Estimated by a model fitted to DFT

ML-estimated r2SCAN+rVV10 run on ErAs(100) grown on Cu₃Al(021) finished: work per unit area to separate the interface into two free surfaces = 1.92 J/m^2